Task: estimate the ML-HSE06 result for 79SiO2–21SrO glass (mol%) (remark: a learned potential made the glass).
Answer: estimated gap with tail states 5.4 eV